Crystal & Symmetry & Theory & Electron-phonon resistivity at 300 K [μΩ·cm] \\
\hline
Pd2 Pt1 Zr3 & P$\bar{3}$m1 & ML-r2SCAN & 71 \\
La1 Pd1 & Pnma & ML-r2SCAN & 47 \\